{"compound": "Ba2SiO4", "space_group": "Pnma", "system": "Zr on Si's site, in the growth that favours it most", "method": "ML-r2SCAN with HSE06 band edges", "remark": "further charges may be stable", "formation energy with Fermi level in mid gap [eV]": 1.13}
{"compound": "CdCu2GeTe2Se2", "space_group": "No. 5", "system": "hydrogen at an interstitial site (H_i)", "method": "an ML model of the study of a defect (r2SCAN+rVV10, against HSE06's band edges)", "remark": "further charges may be stable", "defect's formation energy in mid-gap, under the growth that favours it [eV]": 1.67}
{"compound": "β-Ni2P2O7", "system": "vacancy on the oxygen sublattice (V_O), at the chemical potential limit most favorable to the defect", "method": "ML-r2SCAN with HSE06 band edges", "remark": "further charges may be stable", "formation energy with Fermi level in mid gap [eV]": 1.39}
{"compound": "MnLiCsTe2", "space_group": "No. 119", "system": "vacancy on the manganese sublattice (V_Mn), at the chemical potential limit most favorable to the defect", "method": "ML-r2SCAN+rVV10 with HSE06 band edges", "remark": "further charges may be stable", "formation energy with Fermi level in mid gap [eV]": 0.47}
{"compound": "cubic SrGeO3", "system": "copper-for-germanium substitution (Cu_Ge)", "method": "an ML model of the study of a defect (r2SCAN, against HSE06's band edges, with one trapped carrier's self-interaction removed)", "remark": "further charges may be stable", "defect's formation energy in mid-gap, under the growth that favours it [eV]": 1.14}
{"compound": "TiBiO4", "space_group": "No. 2", "system": "strontium-for-bismuth substitution (Sr_Bi), at the chemical potential limit most favorable to the defect", "method": "ML-r2SCAN with HSE06 band edges", "remark": "further charges may be stable", "formation energy with Fermi level in mid gap [eV]": 1.10}
{"compound": "Zr2HfCl6", "space_group": "No. 8", "system": "hydrogen at an interstitial site (H_i)", "method": "an ML model of the study of a defect (r2SCAN+rVV10, against HSE06's band edges)", "remark": "further charges may be stable", "defect's formation energy in mid-gap, under the growth that favours it [eV]": 0.92}
{"compound": "CaBi2HfO6", "space_group": "R3", "system": "La on Ca's site, in the growth that favours it most", "method": "ML-r2SCAN with HSE06 band edges", "remark": "further charges may be stable", "formation energy with Fermi level in mid gap [eV]": 0.33}
{"compound": "α-Mg3As2", "system": "vacancy on the arsenic sublattice (V_As), at the chemical potential limit most favorable to the defect", "method": "ML-r2SCAN with HSE06 band edges", "remark": "further charges may be stable", "formation energy with Fermi level in mid gap [eV]": 1.33}
{"compound": "HfBaS3", "space_group": "No. 12", "system": "vacancy on the hafnium sublattice (V_Hf), at the chemical potential limit most favorable to the defect", "method": "ML-r2SCAN with HSE06 band edges", "remark": "further charges may be stable", "formation energy with Fermi level in mid gap [eV]": 1.87}
{"compound": "W2BaTeO9", "space_group": "No. 4", "system": "antimony-for-oxygen substitution (Sb_O), at the chemical potential limit most favorable to the defect", "method": "ML-r2SCAN with HSE06 band edges", "remark": "further charges may be stable", "formation energy with Fermi level in mid gap [eV]": 3.31}
{"compound": "RhZrSb", "space_group": "No. 216", "system": "tellurium-for-antimony substitution (Te_Sb), at the chemical potential limit most favorable to the defect", "method": "ML-r2SCAN with HSE06 band edges", "remark": "further charges may be stable", "formation energy with Fermi level in mid gap [eV]": -0.08}
{"compound": "ScF3", "space_group": "Pm-3m", "system": "Nd on Sc's site, in the growth that favours it most", "method": "ML-r2SCAN with HSE06 band edges", "remark": "further charges may be stable", "formation energy with Fermi level in mid gap [eV]": 1.33}
{"compound": "trirutile ZnSb2O6", "system": "praseodymium-for-zinc substitution (Pr_Zn), at the chemical potential limit most favorable to the defect", "method": "ML-r2SCAN with HSE06 band edges", "remark": "further charges may be stable", "formation energy with Fermi level in mid gap [eV]": 1.17}
{"compound": "GaZn2AgTe4", "space_group": "No. 121", "system": "copper at an interstitial site (Cu_i)", "method": "an ML model of the study of a defect (r2SCAN+rVV10, against HSE06's band edges, with one trapped carrier's self-interaction removed)", "remark": "further charges may be stable", "defect's formation energy in mid-gap, under the growth that favours it [eV]": 1.31}
{"compound": "Zn3SeS2", "space_group": "No. 9", "system": "nitrogen-for-selenium substitution (N_Se), at the chemical potential limit most favorable to the defect", "method": "ML-r2SCAN with HSE06 band edges", "remark": "further charges may be stable", "formation energy with Fermi level in mid gap [eV]": 1.63}
{"compound": "Sn3In4O12", "space_group": "No. 2", "system": "bismuth at an interstitial site (Bi_i)", "method": "an ML model of the study of a defect (r2SCAN, against HSE06's band edges)", "remark": "further charges may be stable", "defect's formation energy in mid-gap, under the growth that favours it [eV]": 0.65}
{"compound": "Bi2Ba2O5", "space_group": "No. 14", "system": "chlorine-for-oxygen substitution (Cl_O), at the chemical potential limit most favorable to the defect", "method": "ML-r2SCAN with HSE06 band edges", "remark": "further charges may be stable", "formation energy with Fermi level in mid gap [eV]": 1.32}
{"compound": "La2MgS4", "space_group": "No. 62", "system": "hydrogen at an interstitial site (H_i), at the chemical potential limit most favorable to the defect", "method": "ML-r2SCAN with HSE06 band edges", "remark": "further charges may be stable", "formation energy with Fermi level in mid gap [eV]": 1.14}
{"compound": "orthorhombic HfPbO3", "space_group": "No. 55", "system": "nitrogen-for-oxygen substitution (N_O)", "method": "an ML model of the study of a defect (r2SCAN, against HSE06's band edges)", "remark": "further charges may be stable", "defect's formation energy in mid-gap, under the growth that favours it [eV]": 2.84}
{"compound": "Al3Sr3Ge2SbO14", "space_group": "No. 150", "system": "magnesium-for-aluminum substitution (Mg_Al), at the chemical potential limit most favorable to the defect", "method": "ML-r2SCAN with HSE06 band edges", "remark": "further charges may be stable", "formation energy with Fermi level in mid gap [eV]": 0.57}
{"compound": "GeBr2", "space_group": "No. 176", "system": "hydrogen at an interstitial site (H_i)", "method": "an ML model of the study of a defect (r2SCAN+rVV10, against HSE06's band edges)", "remark": "further charges may be stable", "defect's formation energy in mid-gap, under the growth that favours it [eV]": 1.56}
{"compound": "ordered Mg0.25Zn0.75Se", "space_group": "No. 59", "system": "zinc antisite on the selenium site (Zn_Se), at the chemical potential limit most favorable to the defect", "method": "ML-r2SCAN+rVV10 with HSE06 band edges", "remark": "further charges may be stable", "formation energy with Fermi level in mid gap [eV]": 2.61}
{"compound": "Ba2Ge2As3P", "space_group": "C2", "system": "Se on P's site, in the growth that favours it most", "method": "ML-r2SCAN with HSE06 band edges", "remark": "further charges may be stable", "formation energy with Fermi level in mid gap [eV]": 1.41}
{"compound": "HgP2", "space_group": "No. 33", "system": "nickel-for-phosphorus substitution (Ni_P), at the chemical potential limit most favorable to the defect", "method": "ML-r2SCAN with HSE06 band edges", "remark": "further charges may be stable", "formation energy with Fermi level in mid gap [eV]": 1.95}
{"compound": "AlZn2CuS4", "space_group": "No. 121", "system": "bismuth-for-sulfur substitution (Bi_S)", "method": "an ML model of the study of a defect (r2SCAN, against HSE06's band edges)", "remark": "further charges may be stable", "defect's formation energy in mid-gap, under the growth that favours it [eV]": 2.49}
{"compound": "ZnCdSi2P4", "space_group": "No. 82", "system": "hydrogen at an interstitial site (H_i)", "method": "an ML model of the study of a defect (r2SCAN, against HSE06's band edges)", "remark": "further charges may be stable", "defect's formation energy in mid-gap, under the growth that favours it [eV]": 1.55}
{"compound": "Cr4Se3S3", "space_group": "R3", "system": "Ca on S's site", "method": "an ML model of the study of a defect (r2SCAN, against HSE06's band edges)", "remark": "further charges may be stable", "defect's formation energy in mid-gap, under the growth that favours it [eV]": 2.99}
{"compound": "CdP2O6", "space_group": "No. 162", "system": "oxygen interstitial (O_i), at the chemical potential limit most favorable to the defect", "method": "ML-r2SCAN with HSE06 band edges", "remark": "further charges may be stable", "formation energy with Fermi level in mid gap [eV]": 4.01}
{"compound": "Ba4AgAuO6", "space_group": "Cmcm", "system": "F on O's site, in the growth that favours it most", "method": "ML-r2SCAN with HSE06 band edges", "remark": "further charges may be stable", "formation energy with Fermi level in mid gap [eV]": 1.40}
{"compound": "MgP2", "space_group": "No. 96", "system": "bismuth-for-phosphorus substitution (Bi_P), at the chemical potential limit most favorable to the defect", "method": "ML-r2SCAN with HSE06 band edges", "remark": "further charges may be stable", "formation energy with Fermi level in mid gap [eV]": 0.84}
{"compound": "MoLa6O12", "space_group": "No. 148", "system": "chlorine-for-oxygen substitution (Cl_O), at the chemical potential limit most favorable to the defect", "method": "ML-r2SCAN with HSE06 band edges", "remark": "further charges may be stable", "formation energy with Fermi level in mid gap [eV]": 0.70}